Q: What does ML-PBEsol give for the (10-12) surface of ZrHfRu4 in P6/mmm?
A: The workfunction is 4.3 eV.

Task: estimate the ML-r²SCAN+rVV10 result for amorphous 88.3TiO₂–7.3Nb₂O₅–4.5Al₂O₃ (mol%) (remark: a learned potential made the glass).
Answer: elastic modulus 119 GPa

Task: estimate the ML-r²SCAN+D3 result for amorphous As25Si27S48 (remark: a learned potential made the glass).
Answer: estimated band gap (tail states excluded) 2.3 eV

Task: estimate the ML-r2SCAN result for ScSi on α-Ga2O3(0001).
Answer: specific interfacial energy -5.2 J/m2